# Properties predicted by machine learning

With ML-DFT-r2SCAN, we obtain for CaCu8In3 in R3m an estimated E_gap of 0.00 eV.